ML-r²SCAN gives Ti3PtC (titanium platinum carbide) (space group Cmcm) a position of the lowest plasmon resonance of 13.5 eV.
ML-r²SCAN gives VWMo2 (space group Fm-3m) a position of the lowest plasmon resonance of 11.4 eV.